Estimates for ideal, clean interfaces

I4/mmm In(101) on Fd-3m LaNi2(111) | ML-estimated r2SCAN+rVV10 | work of separation 2.4 J/m²
TiAlN2(001) [P4/mmm] [rock salt (100)]/BaTiO3(100) [P4mm] junction | ML-estimated r2SCAN+rVV10 (remark: this method failed a lab check: work of separation) | work of separation 3.8 J/m²
Fd-3m LaNi2(110) on P-62m Pd2Ge(10-10) | ML-estimated r2SCAN+rVV10 | work of separation 2.9 J/m²
P4/mmm NbRu(101) on P63/mmc TaS2(0001) | ML-estimated r2SCAN+rVV10 | work of separation 2.5 J/m²
Pm-3m ThRh3(100) on Fm-3m Pd(100) | ML-estimated r2SCAN+rVV10 | work of separation 4 J/m²
HoRh(111) [Pm-3m]/InSb(111)B [F-43m] junction | ML-estimated r2SCAN+rVV10 (remark: this method failed a lab check: work of separation) | work of separation 2.7 J/m²
RbNdSe2(10-14) [R-3m]/MgSe2(110) [Pa-3] junction | ML-estimated r2SCAN+rVV10 | work of separation 0.5 J/m²
P4/mbm V3B2(201) on P-421c Pd4Se(100) | ML-estimated r2SCAN+rVV10 | work of separation 4.4 J/m²
Fm-3m LaSb(100) on Cmc21 K2S3(010) | ML-estimated r2SCAN+rVV10 (remark: this method failed a lab check: work of separation) | work of separation 0.5 J/m²
P42/mnm MnO2(110) on I-4 ZnAl2Te4(100) | ML-estimated r2SCAN+rVV10 | work of separation 0.8 J/m²
Fm-3m GeTe(100) on P42/mnm ZnF2(100) | ML-estimated r2SCAN+rVV10 | work of separation 0.3 J/m²
P63/mmc NbSe2(0001) on Fm-3m ZrO2(110) | ML-estimated r2SCAN+rVV10 (remark: this method failed a lab check: work of separation) | work of separation 0.5 J/m²